Predictions of a model fitted to DFT for possibly hypothetical materials (not calculations)

Task: estimate the ML-r2SCAN result for Ho₃AgSiS₇ [P6₃].
Answer: highest infrared-active longitudinal optical mode frequency 567 cm⁻¹

Task: estimate the ML-r2SCAN result for LaScV₂O₈ [I4̄m2].
Answer: highest infrared-active longitudinal optical mode frequency 961 cm⁻¹